Predictions of a model fitted to DFT for materials that may not exist (not calculations)

formula; symmetry; functional; remark; result
Co3(BO3)(PO4); Cm; ML-r²SCAN+U; -; magnetic energy difference ΔE = E_other − E_FM (lowest-energy other order) -7 meV per magnetic atom
RbAg2Te2; I4/mmm; ML-r²SCAN; -; vibrational contribution to the free energy at 1000 K -607 meV atom⁻¹
monoclinic MoO2(010)/Cu2SiS3(010) Schottky contact; -; ML-r²SCAN+rVV10 with HSE06 band edges; this method failed a lab check; p-SBH 0.9 eV
NiTiSi2O7; P1; ML-r²SCAN+U; -; crystal density 3.8 g cm⁻³